Neural-network predictions (not simulated directly).

| formula | theory | remark | effective work function [eV] |
|---|---|---|---|
| SnLu/amorphous ZrO2 interface | ML-DFT-r2SCAN | a learned potential made the glass; this method failed a lab check | 3.57 |